Surrogate-model predictions

At the estimated r2SCAN+rVV10 level, R3m NiS(10-11) on I4/mmm Mn2Au(110) shows an ideal work of separation (W_sep) of 2.1 J m⁻².
At the estimated r2SCAN+rVV10 level, the Sr3SnO (110)/Ti3Se4 (10-10) interface shows an ideal work of separation (W_sep) of 1 J m⁻².
According to estimated r2SCAN+rVV10, the NbRh3 (110)/AuSn (0001) interface has an ideal work of separation (W_sep) of 3.4 J m⁻².
At the estimated r2SCAN+rVV10 level, the InGa3N4 (010) [wurtzite (11-20)]/RbErO2 (0001) interface shows an ideal work of separation (W_sep) of 0.5 J m⁻².